These calculated values have been blurred a little, so none is exact.

Going by approximate r2SCAN, the lowest energy found relative to the nearest pair (charge -2, 4.0 Å apart) for the Al-N pair (Al(Hf)–N(O)) in o-hafnium dioxide (Pca2_1, #29) should be -0.22 eV.
With the approximate r2SCAN functional, the lowest energy found relative to the nearest pair (charge 0, 4.36 Å apart) for the N-Nb pair (N(O)–Nb(Hf)) in monoclinic hafnium dioxide works out to 0.6 eV.
The lowest energy found relative to the nearest pair (charge -2, 4.63 Å apart) that approximate r2SCAN assigns to the C-Hf pair (C(O)–Hf(Zr)) in monoclinic zirconium oxide (P2_1/c, #14) is 0.1 eV.
With the approximate r2SCAN functional, the lowest energy found relative to the nearest pair (charge +1, 4.67 Å apart) for the In-vacancy pair (In(Sn)–Va(O)) in cassiterite (tin(IV) oxide) works out to about 0.31 eV.
We report the approximate r2SCAN lowest energy found relative to the nearest pair (charge +1, 4.5 Å apart) for the C-Sc pair (C(Ga)–Sc(Ga)) in GaN (gallium mononitride) as 0.6 eV.
Method: approximate r2SCAN; property: lowest energy found relative to the nearest pair (charge +2, 4.36 Å apart); structure: the O-vacancy pair (O(C)–Va(C)) in 3C-carborundum; value: about 1.35 eV.
For the lowest energy found relative to the nearest pair (charge 0, 4.68 Å apart) of the P-Y pair (P(Si)–Y(Zr)) in zircon-type ZrSiO4, approximate r2SCAN yields 0.17 eV.
